{"compound": "Ru(0001) on Li3PO4(010) (lithiophosphate structure)", "method": "ML-r2SCAN+rVV10", "remark": "this method failed a lab check", "work of separation (WoS) [J/m2]": 0.78}
{"compound": "InGaAsN", "space_group": "P63mc", "method": "ML-r2SCAN+rVV10", "direction-averaged coefficient of linear thermal expansion (CLTE) at room temperature [ppm/K]": 5.3}
{"compound": "Pa4Cu2Se3S9", "space_group": "P-4, No. 81", "method": "ML-r²SCAN", "electron effective mass m* [mₑ]": 6.1}
{"compound": "Tm2RuZn3(0001)", "space_group": "R-3m, No. 166", "method": "ML-r²SCAN", "work function Φ [eV]": 3.12}
{"compound": "MgCdPtS4(011)", "space_group": "Imma, No. 74", "method": "ML-r2SCAN+rVV10", "VBM depth below vacuum [eV]": 4.90}
{"compound": "AgCu7In8Te16", "space_group": "I-4", "system": "at 300 K", "method": "ML-r²SCAN", "lattice thermal conductivity without isotope scattering [W m⁻¹ K⁻¹]": 4.3}
{"compound": "Ag2ScAlO4(10-10)", "space_group": "P-3m1, No. 164", "method": "ML-r²SCAN", "VBM depth below vacuum [eV]": 5.39}
{"compound": "RbAg4Cd8(001)", "space_group": "I4/mmm, No. 139", "method": "ML-r²SCAN", "work function Φ [eV]": 2.85}
{"compound": "PbBi2F8", "space_group": "Pmm2", "method": "ML-r²SCAN", "electron effective mass m* [mₑ]": 1.09}
{"compound": "YNb2C3", "space_group": "P-3m1", "method": "ML-GGA-PBEsol", "ρ(300 K) [μΩ·cm]": 47}
{"compound": "MnAl5O12", "space_group": "P3m1, No. 156", "method": "ML-r2SCAN+U", "remark": "without LO-TO splitting", "highest optical phonon frequency at Γ [1/cm]": 924}
{"compound": "MgCdZn2S4", "space_group": "P-4m2, No. 115", "system": "Cl dopant on a S site (Cl_S)", "method": "an ML model of the study of a defect (r2SCAN, against HSE06's band edges, with one trapped carrier's self-interaction removed)", "remark": "further charges may be stable", "defect formation energy (DFE) with EF at the center of the band gap, under defect-favoring growth conditions [eV]": 0.19}
{"compound": "Ba2MnN3", "space_group": "Cmce, No. 64", "system": "at 300 K", "method": "ML-r²SCAN", "lattice thermal conductivity without isotope scattering [W m⁻¹ K⁻¹]": 2.46}
{"compound": "SrSc2S4", "space_group": "Pnma, No. 62", "system": "pair of Sc_Sr and Sr_Sc antisite defects, charge: 0", "method": "ML-r²SCAN", "formation energy of a close antisite pair [eV]": 2.44}
{"compound": "Ga2SiO5", "space_group": "P-1", "system": "Al on Si's site, in the growth that favours it most", "method": "ML-r2SCAN with HSE06 band edges", "remark": "further charges may be stable", "formation energy with the Fermi level at midgap [eV]": 0.76}
{"compound": "Mg4ThN4", "space_group": "P2/c", "system": "(010) surface", "method": "ML-r²SCAN", "VBM depth below vacuum [eV]": 3.41}
{"compound": "β-Al0.5Ga1.5O3/β-Al0.75In0.25GaO3 heterojunction, coherently strained to (−201)-oriented β-Al1.5Ga0.5O3", "method": "an ML model of a dielectric-dependent hybrid + spin-orbit coupling", "remark": "this method failed a lab check", "valence band offset Ev(β-Al0.5Ga1.5O3) − Ev(β-Al0.75In0.25GaO3) [eV]": -0.16}
{"compound": "c-BN", "system": "C dopant on a N site (C_N)", "method": "ML-HSE06", "remark": "further charges may be stable", "(0/−) defect level above the top of the valence band [eV]": 0.99}
{"compound": "tetragonal Rb2HgO2(001)/trigonal La2O3(01-11) heterojunction", "method": "ML-r2SCAN+rVV10 with HSE06 band edges", "valence band offset Ev(Rb2HgO2) − Ev(La2O3) [eV]": 0.55}
{"compound": "Cd2SeTe(001) contacted by ReSi", "method": "ML-r2SCAN with HSE06 band edges", "remark": "this method failed a lab check", "n-type barrier height [eV]": 0.14}
{"compound": "amorphous As41Ta37Y22 oxide", "method": "an ML model of a learned potential", "specific mass [g/cm³]": 5.36}
{"compound": "La2Sn2Ge3", "space_group": "C2/m, No. 12", "method": "ML-r2SCAN, quasi-harmonic to first order", "αV/3 at room temperature (r2SCAN) [ppm/K]": 12.6}
{"compound": "cubic GaP(110)/orthorhombic RbO(013) heterojunction, lattice match 3", "method": "ML-r2SCAN+rVV10 with HSE06 band edges", "valence band offset Ev(GaP) − Ev(RbO) [eV]": -0.77}
{"compound": "(ZnO)0.554(SiO2)0.316(In2O3)0.13 glass", "method": "ML-r2SCAN+rVV10", "remark": "a learned potential made the glass", "gravimetric density [g/cm³]": 4.91}
{"compound": "Y2WO6", "space_group": "Pmn21, No. 31", "system": "Y-on-W antisite (Y_W)", "method": "ML-r2SCAN with HSE06 band edges", "remark": "further charges may be stable", "(+/0) defect level above the top of the valence band [eV]": 1.04}
{"compound": "bilayer SnPS3", "method": "ML-r2SCAN+rVV10", "remark": "this method failed a lab check", "interlayer separation energy [J/m2]": 0.241}
{"compound": "NaAsTeO6", "space_group": "P-31c, No. 163", "system": "Tm dopant on a Na site (Tm_Na)", "method": "ML-HSE06", "remark": "further charges may be stable; 4f levels left out", "(+/0) defect level above the top of the valence band [eV]": 3.91}
{"compound": "BaPd2Ge2(001)", "space_group": "I4/mmm, No. 139", "method": "ML-r²SCAN", "work function Φ [eV]": 1.40}
{"compound": "Ba4Si2Te5", "space_group": "P2/m, No. 10", "method": "ML-r2SCAN+rVV10", "bulk elastic modulus [GPa]": 31.3}
{"compound": "NaNi2AlO6", "space_group": "C2/m, No. 12", "method": "ML-r2SCAN+U", "electron effective mass m* [mₑ]": 2.59}
{"compound": "HfZrO4(001)", "space_group": "I41/a, No. 88", "method": "an ML model of the study of adsorption in HSE06+D4 (starting from r2SCAN's structures)", "CO adsorption energy (HSE06+D4) [eV]": -0.58}
{"compound": "Ge14Si45Sb6Se35 glass", "method": "ML-r2SCAN+rVV10", "remark": "a learned potential made the glass", "E-modulus [GPa]": 47.9}